Estimates for ideal, clean interfaces

ML-predicted r²SCAN+rVV10 predicts that R-3m RbSmS2(11-20) on P63/mmc MoTe2(0001) has a work of interfacial separation of 0.3 J/m^2. ML-predicted r²SCAN+rVV10 predicts that orthorhombic PtGe2(110) with a B2 HoRh(110) overlayer has a work of interfacial separation of 2.7 J/m^2. ML-predicted r²SCAN+rVV10 predicts that Fm-3m HfN(100) on I41/amd Mo2N(100) has a work of interfacial separation of 2.7 J/m^2. ML-predicted r²SCAN+rVV10 gives γ′-Cu3Al(001) with a cubic ZrC(100) overlayer a work of interfacial separation of 2.1 J/m^2. ML-predicted r²SCAN+rVV10 gives cubic RbI(100) with a TaN(10-11) [P-6m2] overlayer (remark: this method failed a lab check: work of separation) a work of interfacial separation of 0.5 J/m^2. ML-predicted r²SCAN+rVV10 gives rhombohedral MoB2(10-11) with a face-centered cubic Ag(110) overlayer a work of interfacial separation of 2.5 J/m^2. ML-predicted r²SCAN+rVV10 gives P42/n Zr3Si(110) on Pnma CaTiO3(010) (remark: this method failed a lab check: work of separation) a work of interfacial separation of 3.1 J/m^2. ML-predicted r²SCAN+rVV10 gives tetragonal CdGeAs2(100) with a hexagonal WN(10-10) overlayer (remark: this method failed a lab check: work of separation) a work of interfacial separation of 0.8 J/m^2. ML-predicted r²SCAN+rVV10 predicts that hexagonal LiO(0001) with a rhombohedral MoB2(10-14) overlayer (remark: this method failed a lab check: work of separation) has a work of interfacial separation of 1.1 J/m^2. ML-predicted r²SCAN+rVV10 predicts that chalcopyrite CuAlTe2(110) with a cubic FeCo(110) overlayer (remark: this method failed a lab check: work of separation) has a work of interfacial separation of 1.9 J/m^2. ML-predicted r²SCAN+rVV10 gives Fm-3m Co2FeGa(100) on Fm-3m ErSb(100) a work of interfacial separation of 2.4 J/m^2. ML-predicted r²SCAN+rVV10 predicts that P6/mmm ZrB2(10-11) on Fm-3m LaBi(100) has a work of interfacial separation of 2 J/m^2. ML-predicted r²SCAN+rVV10 predicts that cubic YZn(110) with a cubic LuRh2(100) overlayer has a work of interfacial separation of 3.6 J/m^2. ML-predicted r²SCAN+rVV10 predicts that hexagonal TlInS2(0001) with a hexagonal Hf5Si3(0001) overlayer (remark: this method failed a lab check: work of separation) has a work of interfacial separation of 1.7 J/m^2. ML-predicted r²SCAN+rVV10 predicts that TiO2(101) [P42/mnm] with a cubic Laves phase ZrW2(111) overlayer (remark: this method failed a lab check: work of separation) has a work of interfacial separation of 3.3 J/m^2. ML-predicted r²SCAN+rVV10 predicts that orthorhombic CoGe2(111) with a cubic BaNbO3(100) overlayer has a work of interfacial separation of 1.4 J/m^2. ML-predicted r²SCAN+rVV10 predicts that P4/nmm SnO(001) on Pnma GdScO3(100) has a work of interfacial separation of 0.4 J/m^2. ML-predicted r²SCAN+rVV10 gives tetragonal WSi2(101) with a cubic SrMg(100) overlayer a work of interfacial separation of 2.5 J/m^2. ML-predicted r²SCAN+rVV10 predicts that cubic NaCl(110) with an orthorhombic RuSb2(010) overlayer has a work of interfacial separation of 0.3 J/m^2. ML-predicted r²SCAN+rVV10 gives tetragonal AgGaS2(101) with a hexagonal GaN(10-10) overlayer a work of interfacial separation of 1.3 J/m^2. ML-predicted r²SCAN+rVV10 gives hexagonal InN(0001)B with a hcp Os(0001) overlayer (remark: this method failed a lab check: work of separation) a work of interfacial separation of 3.1 J/m^2. ML-predicted r²SCAN+rVV10 gives tetragonal FePt(101) with a tetragonal ZrAl3(001) overlayer a work of interfacial separation of 3.9 J/m^2. ML-predicted r²SCAN+rVV10 gives monoclinic HfS3(001) with a cubic NbO(110) overlayer (remark: this method failed a lab check: work of separation) a work of interfacial separation of 1.6 J/m^2. ML-predicted r²SCAN+rVV10 predicts that Cmcm YGe(001) on Pm-3m HfRu(110) has a work of interfacial separation of 2.6 J/m^2.